Estimates, from a fitted model

Columns: ML-estimated work function [electron volts]; ML-estimated volume per atom [Å³]; ML-estimated Debye temperature [K]; ML-estimated elastic modulus [gigapascals]; ML-estimated melting point [kelvin]
GeBi$_{2}$Se$_{4}$ = 5.33, 26.4, 179, 54, 920
Y7Ti3 (space group P63mc) = 3.17, 27.7, 258, 63, 1400
Tb$_{2}$Mg$_{3}$ = 3.32, 26.4, 256, 56, 1100
Ta$_{0.92}$As$_{0.96}$Pt$_{0.04}$ = 4.85, 17.29, 360, 240, 2200
OAgSb = 4.79, 19.61, 177, 41, 880
Mg$_{9}$Ge$_{3}$N$_{2}$ = 3.78, 16.89, 516, 130, 1400
BiGaSSe$_{2}$ = 5.29, 26.1, 188, 44, 1000
LaSe$_{3}$ = 4.77, 26.0, 216, 64, 1400
BrC (space group Pnma) = 4.90, 21.4, 166, 16, 550
Mn$_{6}$Ni = 4.61, 12.89, 418, 180, 1400
ScTe$_{2}$ = 5.10, 27.5, 225, 70, 1600
Pr$_{9}$Tl$_{3}$Co = 3.04, 30.0, 169, 55, 1100
TlBi$_{0.15}$Sb$_{0.85}$Te$_{2}$ = 4.76, 32.8, 162, 48, 840
Bi0.51Sr0.49MnO3 = 4.81, 11.89, 408, 170, 1600
TlBi0.77Sb0.23Te2 = 4.76, 33.5, 158, 51, 900
Hf2Ru2Au3 = 4.46, 16.80, 252, 190, 1900
CaSn$_{2}$O$_{5}$ = 4.65, 12.92, 462, 170, 2100
Ti$_{3}$S$_{2}$O$_{12}$ = 6.07, 12.44, 504, 120, 1100
Sr$_{0.25}$La$_{0.75}$B$_{6}$ = 2.52, 10.30, 771, 310, 2900
BaSe$_{4}$ = 4.60, 29.9, 175, 33, 950
Nd0.2Pr0.8Ga6.09 = 4.02, 19.74, 297, 90, 940
In$_{9}$Au$_{20}$ = 4.50, 18.51, 163, 76, 890
Bi$_{0.9}$La$_{0.1}$TeBr = 5.34, 34.2, 137, 29, 830
Br$_{2}$O$_{5}$ (space group P2$_{1}$/c) = 5.85, 16.04, 220, 28, 370